# Machine-learning estimates for possibly hypothetical materials

ML-r2SCAN+rVV10 with HSE06 band edges gives Ag3PS4(010) (Pmn2_1) grown on Al2O3(11-23) (R-3c) a valence band offset (Ag3PS4 relative to Al2O3) of 1.8 eV. ML-r2SCAN+rVV10 with HSE06 band edges gives MgF2(110) (P4_2/mnm) covered by LaBi(100) (Fm-3m), lattice match 3 (remark: this method failed a lab check) an n-type Schottky barrier of 2.1 eV. ML-HSE06+SOC predicts that Al0.1875Ga0.8125As0.8125P0.1875/Si0.25Ge0.75 on GaAs(001) (remark: this method failed a lab check) has a valence band offset (Al0.1875Ga0.8125As0.8125P0.1875 relative to Si0.25Ge0.75) of -0.5 eV. ML-HSE06 gives a (001)-oriented surface of arsenopyrite iron arsenide sulfide (from the bulk band edges) an IP of 5.6 eV. ML-r2SCAN predicts that Ag2CdPdS4 [Pmn2_1, No. 31] has a static dielectric constant ε0 of 14. ML-HSE06+SOC predicts that GaAs1−xSbx (x = 0.125)/AlAs1−xPx (x = 0.0625) (substrate: InP(001)) (remark: this method failed a lab check) has a valence band offset (GaAs0.875Sb0.125 relative to AlAs0.9375P0.0625) of 0.7 eV. ML-r2SCAN predicts that a (0001)-oriented surface of Hf6Al2N [P-3m1, No. 164] has an E_surf of 2.0 J m-2. ML-r2SCAN predicts that a (100)-oriented surface of osmium(IV) sulfide (OsS2) [Pa-3, No. 205] has a work function φ of 4.8 eV.